Within ML-r2SCAN+rVV10, triclinic C12H16Cl2CuN4O2 in P-1 is found to have a hole mass of 17.0 m_e.

a PrAlO3 (01-12)/MnS (100) junction was studied in ML-r2SCAN+rVV10 (remark: this method failed a lab check), where its work of separation equals 1.34 J/m².

Within ML-r2SCAN+U+rVV10, rhombohedral KRbTlMoBr8 in R3 is found to have a formation energy of -1.11 eV per atom.

monoclinic Ni8SnPb3S12 in Cc was studied in ML-r²SCAN, where its estimated band gap equals 0.09 eV.

monoclinic Ca2RhAu in P21/m was studied in ML-r²SCAN, where its formation energy equals -0.60 eV per atom.

The (010) surface of CdBeSe2 in Cm (from the bulk band edges) was studied in ML-r2SCAN+rVV10, where its ionization energy equals 5.85 eV.

Within ML-HSE06, rhombohedral Y4Ni3ZrO14 in R-3m is found to have an electronic permittivity of 6.83.

the Au (001)/ThO2 (111) (fluorite type) interface was studied in ML-r2SCAN+rVV10 with HSE06 band edges, where its electron barrier equals 3.19 eV.

amorphous Si0.55Ti0.27Y0.18OxNy (N/(N+O) = 0.06) was studied in ML-HSE06 (remark: a learned potential made the glass), where its estimated gap with tail states equals 4.02 eV.

Ag(111) on GeO2(110) (rutile structure) was studied in ML-r2SCAN+rVV10 with HSE06 band edges, where its electron barrier equals 0.35 eV.

Within ML-r²SCAN, CrIrZn6 in Pmm2 is found to have an estimated band gap of 0.00 eV.

amorphous Sn66In34 oxide was studied in ML-r2SCAN+rVV10 (remark: a learned potential made the glass), where its formation energy equals -1.76 eV/atom.